Task: estimate the ML-DFT-r2SCAN result for La2Rh3Ge (Cm).
Answer: ωp,min 2.50 eV

Task: estimate the ML-DFT-r2SCAN result for Eu3Cr2Pd3O12 (P4/nbm).
Answer: ωp,min 0.34 eV

Q: What does ML-DFT-r2SCAN give for CaNb4O8 (Cm)?
A: The ωp,min is 0.85 eV.

Q: What does ML-DFT-r2SCAN give for BaPdAuGa5 (Imm2)?
A: The ωp,min is 4.38 eV.